Estimates, from a fitted model

Columns: ML-estimated band-gap energy [electron volts]; ML-estimated melting point [K]; ML-estimated bulk modulus K [GPa]; ML-estimated enthalpy of formation from the elements [eV/atom]
NiCaSn2O6: 3.08 2072 160 -2.13
Fm$\bar{3}$m Zn$_{2}$C: 1.29 1418 150 0.17
Ba$_{3}$Sb$_{0.848}$Bi$_{0.212}$N$_{0.97}$O$_{0.05}$: 0.94 1342 32 -1.06
PrErZrS$_{5}$: 1.50 1819 80 -2.16
Cd$_{0.98}$Mn$_{0.02}$Se: 1.85 1450 53 -0.73
Na$_{2}$Sr$_{2}$HgAs$_{8}$O$_{24}$: 3.74 1120 65 -1.74
K3BiS3O12: 4.11 939 36 -1.79
Hg3ZnS4: 1.11 1196 62 -0.41